According to ML-r2SCAN, the Y-Ni-Cr compound YNiCr4 (No. 55) has a 13 component of the elastic stiffness tensor in Voigt notation of 48 GPa.

At the ML-r2SCAN level, RbUO3Br (No. 11) shows a 13 component of the elastic stiffness tensor in Voigt notation of 12 GPa.

According to ML-r²SCAN+rVV10, SrPbSe2 (R-3m) has a 13 component of the elastic stiffness tensor in Voigt notation of 39 GPa.

At the ML-r2SCAN level, CaLa3Ag4 (P4/mmm) shows a 13 component of the elastic stiffness tensor in Voigt notation of 42 GPa.

According to ML-r²SCAN+U, the cesium titanium oxide Cs23Ti12O35 (No. 1) has a 13 component of the elastic stiffness tensor in Voigt notation of 21 GPa.

According to ML-r2SCAN, the Ca-Pt-Zn-In compound Ca2Pt3Zn4In (No. 115) has a 13 component of the elastic stiffness tensor in Voigt notation of 86 GPa.

According to ML-r2SCAN, the strontium yttrium scandium sulfide Sr3Y3ScS8 (No. 166) has a 13 component of the elastic stiffness tensor in Voigt notation of 44 GPa.

At the ML-r2SCAN level, CaNbSi2O7 (C2) shows a 13 component of the elastic stiffness tensor in Voigt notation of 119 GPa.

According to ML-r2SCAN, Fe6ZnAs4 (P-6m2) has a 13 component of the elastic stiffness tensor in Voigt notation of 66 GPa.

According to ML-r²SCAN+rVV10, C8H12BrTbO3 (P1) has a 13 component of the elastic stiffness tensor in Voigt notation of 12 GPa.

At the ML-r2SCAN level, the Cu-Mo compound Cu2Mo5 (No. 166) shows a 13 component of the elastic stiffness tensor in Voigt notation of 155 GPa.

At the ML-r2SCAN level, the Sm-Ni-Bi-Rh compound Sm8Ni3Bi20Rh9 (No. 160) shows a 13 component of the elastic stiffness tensor in Voigt notation of 62 GPa.

At the ML-r2SCAN level, the rhodium boride Rh3B (No. 63) shows a 13 component of the elastic stiffness tensor in Voigt notation of 207 GPa.

According to ML-r2SCAN, the scandium hafnium gold silicide ScHfAuSi (No. 99) has a 13 component of the elastic stiffness tensor in Voigt notation of 106 GPa.

At the ML-r2SCAN level, the magnesium manganese cobalt germanide Mg2MnCoGe2 (No. 113) shows a 13 component of the elastic stiffness tensor in Voigt notation of 48 GPa.

At the ML-r2SCAN level, Nd3Zn3Ge2SbO14 (No. 150) shows a 13 component of the elastic stiffness tensor in Voigt notation of 99 GPa.

According to ML-r2SCAN, the scandium gallium oxide Sc3GaO4 (No. 148) has a 13 component of the elastic stiffness tensor in Voigt notation of 71 GPa.

According to ML-r2SCAN, Ge2B2O5 (No. 1) has a 13 component of the elastic stiffness tensor in Voigt notation of 26 GPa.

At the ML-r2SCAN level, the Sr-Cu-Rh-Al compound Sr2Cu3RhAl4 (No. 115) shows a 13 component of the elastic stiffness tensor in Voigt notation of 61 GPa.

At the ML-r2SCAN level, the magnesium cobalt telluride MgCoTe2 (No. 137) shows a 13 component of the elastic stiffness tensor in Voigt notation of 23 GPa.

According to ML-r2SCAN, the Zn-Ga-Re-Pd compound Zn6Ga6Re6Pd (No. 31) has a 13 component of the elastic stiffness tensor in Voigt notation of 111 GPa.

According to ML-r2SCAN, the palladium rhodium germanide PdRhGe (No. 186) has a 13 component of the elastic stiffness tensor in Voigt notation of 145 GPa.

At the ML-r2SCAN level, the Mg-Ti-Nb-Ag compound Mg5Ti3NbAg (No. 119) shows a 13 component of the elastic stiffness tensor in Voigt notation of 51 GPa.

At the ML-r2SCAN level, OMn2Rh3 (No. 123) shows a 13 component of the elastic stiffness tensor in Voigt notation of 146 GPa.